Surrogate-model predictions

According to estimated r2SCAN+rVV10, a NbC (100)/TbZn (110) stack has an ideal work of separation of 2.34 J/m^2.